A fitted model's guesses for materials that may not exist (not first-principles results).

| compound | symmetry | theory | remark | result |
|---|---|---|---|---|
| non-crystalline B19Fe56Ni19Zr6 | - | ML-r²SCAN | a learned potential made the glass | average nearest-neighbor bond length 2.501 angstrom |
| Ho(SO4)(OH) | P21/c | ML-r²SCAN shifted to the HSE06 gap | - | νd 75 |